Output of a DFT surrogate (not first-principles results):

We ran ML-r²SCAN on AlBi₃O₆ in #2 and found that its vibrational free energy (1000 K) is -292 meV/atom.
We ran ML-r²SCAN on CaGe₂Te₆ in #42 and found that its vibrational free energy (1000 K) is -524 meV/atom.
We ran ML-r²SCAN+rVV10 on C₂H₁₂ClAsNa₂O₈P₂ in #11 and found that its vibrational free energy (1000 K) is -27 meV/atom.
We ran ML-r²SCAN+rVV10 on Sn₃Ga₈Y₄Se₂₁ in #2 and found that its vibrational free energy (1000 K) is -450 meV/atom.
When Zn₂SeS in #122 is calculated with ML-r²SCAN+rVV10, the vibrational free energy (1000 K) is -378 meV/atom.
When TaCu₃Se₄ in #215 is calculated with ML-r²SCAN, the vibrational free energy (1000 K) is -427 meV/atom.
When AlCu₂YGe in #107 is calculated with ML-r²SCAN, the vibrational free energy (1000 K) is -382 meV/atom.
When LiAlBiAsW₂O₁₂ in #6 is calculated with ML-r²SCAN, the vibrational free energy (1000 K) is -193 meV/atom.
When YAg₂O₄ in #141 is calculated with ML-r²SCAN, the vibrational free energy (1000 K) is -274 meV/atom.
We ran ML-r²SCAN+rVV10 on Mg₈Sn₇Te₅Ru₂Au₇ in #194 and found that its vibrational free energy (1000 K) is -475 meV/atom.
When Cu₂₁Al₇Sm₇Te₁₆As₇O₈ in #129 is calculated with ML-r²SCAN, the vibrational free energy (1000 K) is -408 meV/atom.
When Ga₄RaSb₂O₁₂ in #87 is calculated with ML-r²SCAN, the vibrational free energy (1000 K) is -201 meV/atom.
When ZnMg₃Te₄ in #47 is calculated with ML-r²SCAN, the vibrational free energy (1000 K) is -477 meV/atom.
When TlLaMgTe₂Se in #63 is calculated with ML-r²SCAN+rVV10, the vibrational free energy (1000 K) is -540 meV/atom.
We ran ML-r²SCAN on SnZrCo₂ in #225 and found that its vibrational free energy (1000 K) is -369 meV/atom.
We ran ML-r²SCAN+U on Zn₂SiO₄ in #62 and found that its vibrational free energy (1000 K) is -186 meV/atom.
When Zn₂Cd₃OSe₄ in #44 is calculated with ML-r²SCAN+rVV10, the vibrational free energy (1000 K) is -441 meV/atom.
When CuFe₂V₂O₉ in #25 is calculated with ML-r²SCAN, the vibrational free energy (1000 K) is -203 meV/atom.
When W₂Zr₂PbO₉ in #36 is calculated with ML-r²SCAN, the vibrational free energy (1000 K) is -242 meV/atom.
We ran ML-r²SCAN on PbZr3O8 in P-1 and found that its vibrational free energy (1000 K) is -219 meV/atom.
When Tl₂MgCs₅Cl₁₃ in #167 is calculated with ML-r²SCAN+rVV10, the vibrational free energy (1000 K) is -501 meV/atom.
When Mg3Sb2 in Ia-3 is calculated with ML-r²SCAN, the vibrational free energy (1000 K) is -409 meV/atom.
We ran ML-r²SCAN on SnTmLiO₄ in #129 and found that its vibrational free energy (1000 K) is -222 meV/atom.
We ran ML-r²SCAN+rVV10 on K₂TeBr₆ in #14 and found that its vibrational free energy (1000 K) is -558 meV/atom.